Crystal & Method & Remark & Electron barrier [eV] \\
\hline
Hf$_{0.9}$Mg$_{0.1}$O$_{1.9}$/monolayer WSe$_2$ & ML-r²SCAN with hybrid band edges & a learned potential made the glass; this method failed a lab check & 1.69 \\
B$_{0.7}$Al$_{0.3}$O$_{1.5}$/GaN & ML-r²SCAN with hybrid band edges & a learned potential made the glass; this method failed a lab check & 4.30 \\
Al$_{0.5}$Ga$_{0.5}$O$_{0.91}$N$_{0.39}$/Ga$_2$AsSb & ML-r²SCAN with hybrid band edges & a learned potential made the glass; this method failed a lab check & 1.10 \\
Sc$_{0.7}$Mg$_{0.3}$O$_{1.35}$/SiGe$_3$ & ML-r²SCAN with hybrid band edges & a learned potential made the glass; this method failed a lab check & 2.46 \\
Tb$_{0.8}$Dy$_{0.2}$O$_{1.5}$/GaN & ML-r²SCAN with hybrid band edges & a learned potential made the glass; this method failed a lab check; 4f levels left out & 1.23 \\
Al$_{0.9}$Hf$_{0.1}$O$_{1.55}$/InGaAs$_2$ & ML-r²SCAN with hybrid band edges & a learned potential made the glass; this method failed a lab check & 3.12 \\
Hf$_{0.3}$Si$_{0.7}$O$_2$/GaN & ML-r²SCAN with hybrid band edges & a learned potential made the glass; this method failed a lab check & 3.46 \\
Nd$_{0.6}$Ta$_{0.4}$O$_{1.16}$N$_{0.5}$/Ga$_2$AsSb & ML-r²SCAN with hybrid band edges & a learned potential made the glass; this method failed a lab check; 4f levels left out & 1.85 \\
La$_{0.7}$Ba$_{0.3}$O$_{1.35}$/GaN & ML-r²SCAN with hybrid band edges & a learned potential made the glass; this method failed a lab check & 1.42 \\
Nb$_{0.7}$Si$_{0.3}$O$_{1.43}$N$_{0.61}$/monolayer WS$_2$ & ML-r²SCAN with hybrid band edges & a learned potential made the glass; this method failed a lab check & -0.02 \\
Ba$_2$Ta$_2$O$_7$/4H-SiC & ML-r²SCAN with hybrid band edges & a learned potential made the glass; this method failed a lab check & 0.37 \\
amorphous Tm0.5Sc0.5O0.91N0.39 on GaN & ML-r²SCAN with hybrid band edges & a learned potential made the glass; this method failed a lab check; 4f levels left out & 1.05 \\
Ge$_{0.9}$Ta$_{0.1}$O$_{2.05}$/GaN & ML-r²SCAN with hybrid band edges & a learned potential made the glass; this method failed a lab check & 1.10 \\
Sc$_{0.7}$B$_{0.3}$O$_{1.5}$/4H-SiC & ML-r²SCAN with hybrid band edges & a learned potential made the glass; this method failed a lab check & 1.14 \\
amorphous Nb0.9Al0.1O2.4 on GaP & ML-r²SCAN with hybrid band edges & a learned potential made the glass; this method failed a lab check & 0.13 \\
Nb$_2$Si$_2$O$_9$/Si$_3$Ge & ML-r²SCAN with hybrid band edges & a learned potential made the glass; this method failed a lab check & 0.84 \\
Ge$_{0.9}$Al$_{0.1}$O$_{1.95}$/monolayer MoS$_2$ & ML-r²SCAN with hybrid band edges & a learned potential made the glass; this method failed a lab check & 0.84 \\
Zn$_{0.6}$Nb$_{0.4}$O$_{1.16}$N$_{0.29}$/GaN & ML-r²SCAN with hybrid band edges & a learned potential made the glass; this method failed a lab check & 0.66 \\
Ge$_{0.6}$Ho$_{0.4}$O$_{1.2}$/3C-SiC & ML-r²SCAN with hybrid band edges & a learned potential made the glass; this method failed a lab check; 4f levels left out & 1.63 \\
Hf$_{0.7}$Ho$_{0.3}$O$_{1.85}$/InGaAs$_2$ & ML-r²SCAN with hybrid band edges & a learned potential made the glass; this method failed a lab check; 4f levels left out & 2.87 \\
amorphous Tm0.9Pr0.1O1.5 on GaN & ML-r²SCAN with hybrid band edges & a learned potential made the glass; this method failed a lab check; 4f levels left out & 1.39 \\
B$_{0.8}$Mg$_{0.2}$O$_{1.4}$/monolayer WSe$_2$ & ML-r²SCAN with hybrid band edges & a learned potential made the glass; this method failed a lab check & 2.56 \\
amorphous Hf0.7Ta0.3O1.31N0.56 on Si3Ge & ML-r²SCAN with hybrid band edges & a learned potential made the glass; this method failed a lab check & 0.82 \\
Al$_{0.8}$Ca$_{0.2}$O$_{1.4}$/monolayer WS$_2$ & ML-r²SCAN with hybrid band edges & a learned potential made the glass; this method failed a lab check & 2.40 \\
amorphous Hf0.9Be0.1O1.9 on GaN & ML-r²SCAN with hybrid band edges & a learned potential made the glass; this method failed a lab check & 1.93 \\
Hf$_{0.7}$P$_{0.3}$O$_{2.15}$/monolayer WSe$_2$ & ML-r²SCAN with hybrid band edges & a learned potential made the glass; this method failed a lab check & 1.66 \\
amorphous Al0.9Tb0.1O1.5 on 4H-SiC & ML-r²SCAN with hybrid band edges & a learned potential made the glass; this method failed a lab check; 4f levels left out & 0.95 \\
Ge$_{0.9}$La$_{0.1}$O$_{1.95}$/Si & ML-r²SCAN with hybrid band edges & a learned potential made the glass; this method failed a lab check & 0.65 \\
Ga$_2$Zr$_2$O$_7$/InAlAs$_2$ & ML-r²SCAN with hybrid band edges & a learned potential made the glass; this method failed a lab check & 1.01 \\
Y$_{0.7}$Fe$_{0.3}$O$_{1.5}$/4H-SiC & ML-r²SCAN with hybrid band edges & a learned potential made the glass; this method failed a lab check & 0.06 \\
Al$_{0.6}$Mg$_{0.4}$O$_{1.3}$/Si & ML-r²SCAN with hybrid band edges & a learned potential made the glass; this method failed a lab check & 1.55 \\
Zr$_{0.6}$Nb$_{0.4}$O$_{1.6}$N$_{0.4}$/GaN & ML-r²SCAN with hybrid band edges & a learned potential made the glass; this method failed a lab check & 0.42 \\